Predictions of a model fitted to DFT for known or invented materials:

formula  space group  case  method  remark  result
orthorhombic K<sub>3</sub>HP<sub>2</sub>O<sub>7</sub>  C222<sub>1</sub>  -  ML-r²SCAN  -  hole effective mass 16.8 m_e
ThO<sub>2</sub>(110) on top of GeAsSe(001)  -  -  ML-r²SCAN+rVV10  this method failed a lab check  work of separation per unit area 0.44 J/m2
monoclinic HoYO<sub>2</sub>(O<sub>2</sub>)  Cm  -  ML-r²SCAN  -  average electron effective mass 1.61 m_e
interface between Ti(0001) and thortveitite-structured Y<sub>2</sub>Si<sub>2</sub>O<sub>7</sub>(110)  -  -  ML-r²SCAN+rVV10  this method failed a lab check  interface separation energy 1.85 J/m2
interface of Al<sub>0.625</sub>Ga<sub>0.375</sub>As<sub>0.6875</sub>P<sub>0.3125</sub> with GaP, pseudomorphic on GaP<sub>0.5</sub>Sb<sub>0.5</sub>(001)  -  -  ML-HSE06 + spin-orbit coupling  this method failed a lab check  conduction band step from the first layer to the second layer -0.17 eV
orthorhombic ordered Mg<sub>0.75</sub>Hg<sub>0.25</sub>O  Cmmm  La on the Hg site  ML-r²SCAN with HSE06 band edges  further charges may be stable  trap level E<sub>t</sub> − E<sub>v</sub> (+/0) 2.12 eV
monoclinic Ba<sub>6</sub>Ga<sub>2</sub>N<sub>6</sub>HI(011)  Pm  -  ML-r²SCAN  -  E<sub>vac</sub> − E<sub>VBM</sub> 2.35 eV
trigonal TiRh<sub>2</sub>Zn(0001)  P3m1  -  ML-r²SCAN  -  E<sub>vac</sub> − E<sub>F</sub> 4.59 eV
tetragonal SmNiB<sub>4</sub>  I4/mmm  paired Ni-on-Sm and Sm-on-Ni antisites, charge: 0  ML-r²SCAN  -  ΔE for site exchange of a nearby atom pair 6.58 eV
Zr3Hf on amorphous ZrO2  -  -  ML-r²SCAN  a learned potential made the glass; this method failed a lab check  Φ<sub>m</sub>,eff 3.71 eV
orthorhombic Sc<sub>19</sub>As<sub>7</sub>Se<sub>4</sub>S<sub>5</sub>  Cmcm  -  ML-HSE  -  estimated E<sub>gap</sub> 0.00 eV
tetragonal Fr<sub>4</sub>Mn<sub>3</sub>F<sub>10</sub>(001)  I4/mmm  -  ML-r²SCAN+U  -  E<sub>vac</sub> − E<sub>VBM</sub> 3.62 eV
monoclinic Sr<sub>8</sub>PdAu<sub>2</sub>  C2/m  -  ML-r²SCAN+rVV10  -  bare plasma frequency ω<sub>pl</sub> 2.20 eV
interface of CaZrO<sub>3</sub> with NaNbO<sub>3</sub>, pseudomorphic on KNbO<sub>3</sub>(001)  -  -  an ML model of a dielectric-dependent hybrid + spin-orbit coupling  this method failed a lab check  valence band step from the second layer to the first layer -0.54 eV
Fd-3m MgAl2O4(110) on P63/mmc InSe(0001)  -  -  ML-r²SCAN+rVV10  this method failed a lab check  work of separation per unit area 0.30 J/m2
CeIn3Ga2Ir5Pt  Cmmm  -  ML-r²SCAN  -  shear modulus 73 GPa
amorphous Sn57In18Al14Hf11 oxide  -  -  ML-r²SCAN with HSE06's shift  a learned potential made the glass; this method failed a lab check  estimated Tauc gap 2.77 eV
amorphous SiO<sub>2</sub>/HfO<sub>2</sub> interface modified by an oxide layer of 75 at.% La and 25 at.% Ca on a cation basis  -  -  ML-r²SCAN  a learned potential made the glass; this method failed a lab check; the HfO2 is largely crystalline  threshold voltage shift ΔV<sub>th</sub> -0.736 V
Rb2MgSiS4  Pc  (010) surface  ML-RPBE  -  DFT (RPBE) adsorption energy for N* 2.08 eV
orthorhombic PbZnO<sub>2</sub>  Pnnm  neutral O vacancy, O-rich growth conditions  ML-r²SCAN  -  defect formation energy 3.78 eV
tetragonal UAsSe(101)  P4/nmm  -  ML-r²SCAN+rVV10  -  E<sub>vac</sub> − E<sub>F</sub> 4.68 eV
CeNiGa  Pnma  -  ML-r²SCAN  -  bulk resistivity at room temperature 117 micro-ohm cm
amorphous Ge-Ti-O (cation ratio Ge:Ti = 82:18)  -  -  ML-r²SCAN+rVV10  a learned potential made the glass  mass per unit volume 3.60 g/cm^3
Hg0.5625Zn0.375Mg0.0625S0.625Se0.125Te0.25/In0.75Al0.25As0.5P0.5 on InP(001)  -  -  ML-HSE06 + spin-orbit coupling  this method failed a lab check  conduction band step from the first layer to the second layer 0.62 eV
SrZn2Si2  I4/mmm  (102) surface  ML-r²SCAN  -  E<sub>vac</sub> − E<sub>F</sub> 3.30 eV
GaAs0.375P0.625/In0.375Al0.625P on GaAs(001)  -  -  ML-HSE06 + spin-orbit coupling  this method failed a lab check  conduction band step from the first layer to the second layer -0.18 eV
amorphous SiLaON (35.8 at.% Si, 1.5 at.% La, 40.8 at.% O and 22 at.% N)  -  -  ML-r²SCAN+rVV10  a learned potential made the glass  mass per unit volume 2.77 g/cm^3
PdSi(101) on BaAgSb(10-10)  -  -  ML-r²SCAN+rVV10 with HSE06 band edges  this method failed a lab check  barrier height Φ<sub>Bn</sub> 0.58 eV
amorphous SiSrON (26.8 at.% Si, 15.1 at.% Sr, 36.6 at.% O and 21.5 at.% N)  -  -  an ML model of a learned potential  -  density (d) 3.43 g/cm^3
hexagonal ordered Bi<sub>2</sub>Mo<sub>0.5</sub>W<sub>0.5</sub>O<sub>5</sub>(10-10)  P6<sub>3</sub>/mmc  -  ML-r²SCAN  -  surface energy 0.44 J/m2
orthorhombic Na<sub>3</sub>B<sub>20</sub>(111)  Cmmm  -  ML-r²SCAN  -  surface energy 1.82 J/m2
cubic BaTe<sub>3</sub>(110)  Pm-3m  -  ML-r²SCAN+rVV10  -  E<sub>vac</sub> − E<sub>F</sub> 4.02 eV